Surrogate-model predictions

Calculations on ScAl3(111) on top of Ba2MgWO6(111) with estimated r2SCAN+rVV10 (remark: this method failed a lab check: work of separation) yield a work of separation of 1.79 J/m².
With estimated r2SCAN+rVV10, we obtain for β-W(110) on top of Nb(100) a work of separation of 5.28 J/m².
Calculations on ZrSiSe(001) on top of Ga2AsP(001) [zincblende (100)] with estimated r2SCAN+rVV10 (remark: this method failed a lab check: work of separation) yield a work of separation of 0.29 J/m².
With estimated r2SCAN+rVV10, we obtain for Ag2ZnSiS4(010) on top of MgAl2Se4(0001) a work of separation of 0.29 J/m².
Calculations on MoB2(10-14) on top of PbTe(111) with estimated r2SCAN+rVV10 (remark: this method failed a lab check: work of separation) yield a work of separation of 1.19 J/m².
Calculations on Pd(100) on top of AlAs(110) with estimated r2SCAN+rVV10 (remark: this method failed a lab check: work of separation) yield a work of separation of 3.05 J/m².
Calculations on ErMg(111) on top of trigonal La2O3(0001) with estimated r2SCAN+rVV10 (remark: this method failed a lab check: work of separation) yield a work of separation of 1.52 J/m².
Calculations on Pm-3m ScPd3(111) on F-43m GaAs(110) with estimated r2SCAN+rVV10 (remark: this method failed a lab check: work of separation) yield a work of separation of 1.94 J/m².
With estimated r2SCAN+rVV10, we obtain for Tl(0001) on HfO2(100) (polar orthorhombic hafnia structure) (remark: this method failed a lab check: a work of adhesion's change between two substrates) a work of separation of 0.54 J/m².
With estimated r2SCAN+rVV10, we obtain for Fm-3m Co2FeAl(100) on Fm-3m Ca(110) a work of separation of 2.58 J/m².
Calculations on InTe(111) on top of Cu3Au(110) with estimated r2SCAN+rVV10 yield a work of separation of 1.8 J/m².
Calculations on bcc W(110) on top of Ti8Se3(001) with estimated r2SCAN+rVV10 yield a work of separation of 3.94 J/m².
Calculations on WB(001) on top of ScVO4(110) with estimated r2SCAN+rVV10 (remark: this method failed a lab check: work of separation) yield a work of separation of 1.03 J/m².
With estimated r2SCAN+rVV10, we obtain for the Al(111)–Nb2C(01−12) interface (remark: this method has passed no lab check, and failed one on pairs that react) a work of separation of 3.27 J/m².
With estimated r2SCAN+rVV10, we obtain for Pd3B(110) on top of Hf2S(10-12) a work of separation of 3.96 J/m².
With estimated r2SCAN+rVV10, we obtain for R-3m NaTlO2(10-14) on P63mc GaN(10-10) a work of separation of 1.41 J/m².
Calculations on Co2MnGe(110) on top of GdScO3(001) with estimated r2SCAN+rVV10 (remark: this method failed a lab check: work of separation) yield a work of separation of 2.1 J/m².
With estimated r2SCAN+rVV10, we obtain for ThP(100) on top of Mo(110) a work of separation of 2.92 J/m².
With estimated r2SCAN+rVV10, we obtain for the Ir(111)–WC-terminated W2C(110) interface (remark: this method has passed no lab check, and failed one on pairs that react) a work of separation of 4.61 J/m².
With estimated r2SCAN+rVV10, we obtain for Si3Ge(112) [diamond structure (110)] on top of RbIO3(11-20) a work of separation of 1.3 J/m².
With estimated r2SCAN+rVV10, we obtain for ZrH2(101) on top of Co2Si(100) a work of separation of 3.38 J/m².
With estimated r2SCAN+rVV10, we obtain for Cmce CoGe2(110) on Cmc21 BaZnF4(010) (remark: this method failed a lab check: work of separation) a work of separation of 0.55 J/m².
With estimated r2SCAN+rVV10, we obtain for Ta4N5(100) on top of CuInTe2(001) (remark: this method failed a lab check: work of separation) a work of separation of 1.66 J/m².
With estimated r2SCAN+rVV10, we obtain for I41/amd Sn(100) on I4/mmm NbPd3(101) a work of separation of 2.9 J/m².
With estimated r2SCAN+rVV10, we obtain for TaB(001) on top of CuInS2(110) (remark: this method failed a lab check: work of separation) a work of separation of 2.19 J/m².
Calculations on Sr2Sn(001) on top of MnO2(101) with estimated r2SCAN+rVV10 yield a work of separation of 2.56 J/m².
With estimated r2SCAN+rVV10, we obtain for Ni3Sn4(001) on top of TaRu(111) a work of separation of 3.46 J/m².
With estimated r2SCAN+rVV10, we obtain for HfGe2(021) on top of CuAu(001) a work of separation of 2.85 J/m².
With estimated r2SCAN+rVV10, we obtain for R-3m CuRhO2(10-14) on I-4 BAsO4(100) a work of separation of 1.2 J/m².
Calculations on Cu2GeS3(010) on top of TaRuSb(110) with estimated r2SCAN+rVV10 yield a work of separation of 2.01 J/m².
Calculations on ScGe(111) on top of hexagonal Co(0001) with estimated r2SCAN+rVV10 yield a work of separation of 2.97 J/m².
With estimated r2SCAN+rVV10, we obtain for P63/mmc Co(10-10) on Cmcm Hf3AlN(001) a work of separation of 4.06 J/m².